Estimates for ideal, clean interfaces

LiZn(111)/Cu$_2$GeTe$_3$(101) | surrogate r2SCAN+rVV10 | work of separation (WoS) 1.57 J/m²
Pnma MoGe2(100) on Cmcm Ca3VN3(010) | surrogate r2SCAN+rVV10 (remark: this method failed a lab check: work of separation) | work of separation (WoS) 1.16 J/m²
TiN(100)/CaMg$_2$N$_2$(0001) | surrogate r2SCAN+rVV10 (remark: this method failed a lab check: work of separation) | work of separation (WoS) 1.35 J/m²
NdZn(110)/Xe(110) | surrogate r2SCAN+rVV10 (remark: this method failed a lab check: work of separation) | work of separation (WoS) 0.26 J/m²
Sr(001) on B-ended MgB2(0001) (aluminium diboride structure) | surrogate r2SCAN+rVV10 (remark: this method has passed no lab check, and failed one on pairs that react) | interfacial cleavage energy 2.74 J/m²
K$_2$SO$_4$(100)/MgAl$_2$C$_2$(0001) | surrogate r2SCAN+rVV10 | work of separation (WoS) 0.47 J/m²
Mo$_3$Si(110)/BiInO$_3$(010) | surrogate r2SCAN+rVV10 (remark: this method failed a lab check: work of separation) | work of separation (WoS) 2.67 J/m²
ErMg(100)/ZrTe$_5$(010) | surrogate r2SCAN+rVV10 | work of separation (WoS) 2.29 J/m²
P63/mmc InSe(0001) on R-3m RbDyO2(0001) | surrogate r2SCAN+rVV10 | work of separation (WoS) 0.26 J/m²
ThSiO$_4$(100)/Ag$_2$GeS$_3$(110) | surrogate r2SCAN+rVV10 | work of separation (WoS) 0.76 J/m²
TiAl(001)/NbAs(103) | surrogate r2SCAN+rVV10 | work of separation (WoS) 4.08 J/m²
PtCoO$_2$(01$\bar{1}$2)/TiNiSn(110) | surrogate r2SCAN+rVV10 (remark: this method failed a lab check: work of separation) | work of separation (WoS) 3.47 J/m²